Q: What does ML-HSE06 give for Na2SiSnAs4 [P-43m]?
A: The predicted energy band gap is 1.09 eV.